Source of all values: a machine-learned model estimating the named method's output, not calculations or measurements. Some random noise has been added.

In the case of interstitial Co at the boundary between Si(110) and a film of ZrW$_{2}$ (remark: an idealized interface), the best-site segregation energy from estimated r²SCAN is -2.2 eV.
In estimated r²SCAN, the segregation energy (minimum dopant energy over interface sites minus its energy within the semiconductor) associated with an interface between YIr and Si(100) containing the Cl_i defect (remark: an idealized interface) is about -3.6 eV.
Density functional theory with estimated r²SCAN puts the segregation energy (dopant energy at the best interface site minus that inside the semiconductor) for the N-on-Ge substitution at the interface between Mo$_{3}$Si (A15) and Ge(100) (remark: an idealized interface) at -2.3 eV.
We consider a substitutional Ga atom at an interface site in the a-Si$_{0.9}$Ge$_{0.1}$O$_{2}$/Si(100) stack (remark: an idealized interface; a learned potential made the glass), for which the estimated r²SCAN bulk-to-interface segregation energy is -0.4 eV.
Within estimated r²SCAN, the interfacial segregation energy (energy at the preferred interface site, taking the semiconductor interior as zero) for N on a host lattice site located at the Si(100)/a-Sc$_{0.6}$La$_{0.4}$O$_{1.5}$ boundary (remark: an idealized interface; a learned potential made the glass) comes to -1.2 eV.
Property: interface segregation energy (lowest-energy interface site minus semiconductor bulk site); system: S occupying one Ge site at the interface between Y$_{3}$Si$_{5}$ and Ge(100) (remark: an idealized interface); estimated r²SCAN value: about -4.5 eV.
The table lists the estimated r²SCAN bulk-to-interface transfer energy (dopant energy at the best interface site minus that in the semiconductor) for a single Sn atom replacing Si at the junction of ZrGa and Si(110) (remark: an idealized interface) as about -0.1 eV.
